compound & symmetry & system & functional & remark & result \\
\hline
IrO$_{15}$Sc$_{5}$Si$_{3}$ & P$\bar{1}$, #2 & (001) surface & ML-RPBE & - & adsorption energy of H by RPBE 0.01 eV \\
Pt3Sn(111) on TaN-ended TaN(0001) (ε-TaN structure) & - & - & ML-r2SCAN+rVV10 & this method failed a lab check & work of separation 2.08 J/m² \\